Note: every value here is a machine-learned estimate of the named method's result; none was calculated or measured. Some random noise has been added.

For Co occupying one Ge site in the first coordination shell of Cd on the Ge sublattice in SiGe, ordered as zinc blende (the real alloy is random), the pair binding energy (energy of the isolated neutral defects minus that of the neutral pair) at the surrogate HSE06 level of theory is 0.3 eV.
The stepwise interstitial binding energy for the defect in Ge made by adding Li at an interstitial site to the N3V complex (remark: all defects neutral), according to surrogate HSE06, is 2.2 eV.
Q: What is the surrogate HSE06 full dissociation energy (cost of separating the cluster into a vacancy and individual dopants, all neutral) for a monovacancy with one C and one Be substituted in its first shell in germanium? A: 0.8 eV.
Estimated binding energy (drop in energy from two distant neutral defects to one neutral pair) for an interstitial W atom and one Nb atom in an interstitial position in adjacent positions in the germanium lattice (surrogate HSE06): about 2.2 eV.
